* C₁₃H₉BCl₃N [#31]: ML-HSE estimated band-gap energy 3.29 eV
* Ni₇MgSr₁₄O₂₂ [#147]: ML-HSE estimated band-gap energy 3.71 eV